MnZn2As2 [P2_1/m, No. 11]
functional: ML-r2SCAN+rVV10
remark: without LO-TO splitting
highest-frequency Γ mode without LO–TO splitting: 246 cm^-1

HgGe4Te4Se [P3m1, No. 156]
functional: ML-r2SCANh
remark: without LO-TO splitting
highest-frequency Γ mode without LO–TO splitting: 198 cm^-1

Ba3OS2 [P-3m1, No. 164]
functional: ML-r2SCAN+rVV10
remark: without LO-TO splitting
highest-frequency Γ mode without LO–TO splitting: 301 cm^-1

CoPdUO6 [P-31c, No. 163]
functional: ML-r2SCAN+U
remark: without LO-TO splitting
highest-frequency Γ mode without LO–TO splitting: 700 cm^-1